A fitted model's guesses:

Compound & Symmetry & Case & Theory & Result \\
\hline
V2Fe3Se8 & P-1 & V and Fe on each other's sites, charge: 0 & ML-r2SCAN+U & E$_f$ (close antisite pair) 0.29 eV \\
TiRu on top of InAlP$_2$(001) & - & - & ML-DFT (r2SCAN) & specific interfacial energy 0.69 J/m2 \\